A fitted model's guesses for known or invented materials (not calculations)

With ML-r²SCAN+rVV10, we obtain for non-crystalline Ti₀.₆₆Hf₀.₁₉Nb₀.₁₅Ox (remark: a learned potential made the glass) a mass density ρ_m of 5.17 g/cm^3.
Calculations on the (112̄0) face of Ti₂Pd₃Si (P6₃/mmc) with ML-r2SCAN meta-GGA yield a γ_surf of 1.81 J/m².
Calculations on the 4H-SiC/Al₀.₅Ti₀.₅O₁.₂₇N₀.₃₂ interface with ML-r²SCAN with hybrid band edges (remark: a learned potential made the glass; this method failed a lab check) yield a conduction band offset (CBO, barrier for electrons) of -0.37 eV.
Calculations on the (011̄5) face of CoAu₂Mo₂Te₅ (R3̄m) with ML-r2SCAN meta-GGA yield a work function φ of 4.71 eV.
With ML-r²SCAN+rVV10, we obtain for HfSbTe₂W₂N₆ (R3̄m) a bulk modulus B_0 of 80 GPa.
Calculations on RbPbBi (Pnma) (at 300 kelvin) with ML-r2SCAN meta-GGA yield a κ_L (isotopically pure) of 0.269 W/mK.
With ML-r²SCAN+rVV10, we obtain for the (101̄4) face of FrCeS₂ (R3̄m) (from the bulk band edges) a VBM depth below vacuum of 2.86 eV.
Calculations on BaSr₂CoBO₆ (P1̄) with ML-r²SCAN+U yield a shear modulus μ of 39.5 GPa.
Calculations on TaVRu2Sn2 (C2/c) with ML-r2SCAN meta-GGA yield an electron effective mass m* of 0.60 mₑ.
Calculations on non-crystalline hafnium aluminum oxynitride (Hf₀.₅₂Al₀.₄₈O₀.₇₀₄N₀.₇₀₄) with ML-r2SCAN meta-GGA (remark: a learned potential made the glass) yield a static relative permittivity of 17.4.
Calculations on amorphous Al45Mg42Si13 oxide with ML-r2SCAN meta-GGA (remark: a learned potential made the glass) yield an estimated electronic band gap taking tail states into account of 3.88 eV.
Calculations on SrMgRu₄ (F4̄3m) with ML-r2SCAN meta-GGA yield an estimated E_gap of 0.00 eV.